- Zn2GeSnP4 [I-4], (001) slab, from the bulk band edges: ML-HSE electron affinity 3.8 eV
- Ca2YGaTe5 [Cmc2_1], (010) slab, from the bulk band edges: ML-r²SCAN+rVV10 electron affinity 4.6 eV